# Values estimated by a neural network

| crystal | theory | remark | eWF [eV] |
|---|---|---|---|
| amorphous HfSiO4 covered by La3Ni | ML-r2SCAN meta-GGA | a learned potential made the glass; this method failed a lab check | 3.70 |
| amorphous Al2O3 covered by largely disordered Sc3Ir, with 7 interfacial O atoms per nm² | ML-r2SCAN meta-GGA | a learned potential made the glass; this method failed a lab check | 3.23 |